# Neural-network predictions for possibly hypothetical materials (not simulated directly)

Crystal	Space group	System	Theory	Remark	Result
YScCTe	#187	-	ML-HSE06	-	estimated bandgap energy 0.00 eV
K₅Hf₄Tl₅Cl₂₆	#12	-	ML-r2SCAN	-	effective mass of electrons 4.9 m_0
monolayer SnS on NiAl(110)	-	-	ML-r²SCAN+rVV10	-	unrelaxed W_sep 1.08 J/m2
Ca₂Au₄Cu₃Ge	#115	-	ML-r2SCAN	-	enthalpy of formation -0.37 eV/atom
Ba₂ZnN₂	#139	O dopant on a N site (O_N), in the growth that favours it most	ML-r²SCAN with HSE06 band edges	further charges may be stable	formation energy with the Fermi level at midgap 0.27 eV
SrLiP₂Rh	#6	-	ML-HSE06	-	estimated bandgap energy 0.00 eV
ScZn₁₂ contact on Si(110), with Be segregation	-	-	ML-r²SCAN with HSE06 band edges	this method failed a lab check	n-type barrier height 0.49 eV
Pb₅Se₂Br₆ in bilayer form	-	-	ML-r²SCAN+rVV10	this method failed a lab check	W_sep 0.244 J/m2